Surrogate-model predictions

Crystal, Theory, Remark, Ideal work of separation [J/m2]
C2/m CoGe(100) on P63/mmc Ti(0001), ML-r2SCAN+rVV10, -, 4.44
LaYO3 (100) (Pnma) covered by Ba2BiSbO6 (11-20) (R-3), ML-r2SCAN+rVV10, -, 2.03
Te (10-10) (P3_121) covered by SrO (100) (Fm-3m), ML-r2SCAN+rVV10, -, 0.43
BaTe (100) (Fm-3m) covered by ZrN (100) (Fm-3m), ML-r2SCAN+rVV10, this method failed a lab check: work of separation, 0.7
Cmce BaB2Se6(001) on C2/c LaNbO4(110), ML-r2SCAN+rVV10, -, 0.44
P-3m1 Ta2C(01-11) on P63/mmc Sr(0001), ML-r2SCAN+rVV10, -, 1.82
P63/mmc Be(0001) on Pn-3m SiC2N4(111), ML-r2SCAN+rVV10, this method failed a lab check: work of separation, 1.16
NiMnSb (100) (F-43m) covered by Mo (110) (Im-3m), ML-r2SCAN+rVV10, -, 3.73
ZnCl2 (110) (Pna2_1) covered by Sn (101) (I4_1/amd), ML-r2SCAN+rVV10, this method failed a lab check: work of separation, 0.5
FePt (001) (P4/mmm) covered by TaB2 (0001) (P6/mmm), ML-r2SCAN+rVV10, -, 6.22
TaGe2 (0001) (P6_222) covered by YCu5 (11-21) (P6/mmm), ML-r2SCAN+rVV10, -, 3.02
InS (010) (Pnnm) covered by GaN (110) (F-43m), ML-r2SCAN+rVV10, -, 1.78